ML-HSE06 hybrid DFT gives C$_{4}$H$_{2}$Ag$_{2}$O$_{4}$ (P2$_{1}$/c) a predicted band gap of 3.24 eV.

ML-HSE06 hybrid DFT predicts that CaMg$_{2}$Ga$_{2}$N$_{4}$ (P4/m) has a predicted band gap of 2.75 eV.

ML-G0W0 with spin-orbit coupling gives CdGaP (P21/c) a predicted band gap of 0.52 eV.

ML-HSE06 hybrid DFT gives CuAuF$_{4}$ (I4/mcm) a predicted band gap of 0.92 eV.

ML-GW (G₀W₀@r2SCAN) predicts that C$_{3}$N$_{3}$Br$_{3}$ (Pmmn) has a predicted band gap of 7.69 eV.

ML-HSE06 hybrid DFT predicts that LuOF (R-3m) has a predicted band gap of 6.84 eV.

ML-HSEsol gives Ac$_{3}$LaPt$_{4}$O$_{14}$ (Fd-3m) a predicted band gap of 2.48 eV.

ML-HSE06 hybrid DFT predicts that Cs6ScS4 (P63mc) has a predicted band gap of 0.00 eV.

ML-HSE06 hybrid DFT predicts that Zn$_{3}$Te$_{2}$S (P-3m1) has a predicted band gap of 0.29 eV.

ML-HSE06 hybrid DFT predicts that Sn$_{3}$As$_{4}$ (Pnma) has a predicted band gap of 0.55 eV.

ML-HSE06 hybrid DFT gives BiTa$_{2}$O$_{6}$Br (Imma) a predicted band gap of 3.27 eV.

ML-DD-RSH-CAM with spin-orbit coupling predicts that Cd$_{4}$BeTe$_{5}$ (I-4) has a predicted band gap of 2.01 eV.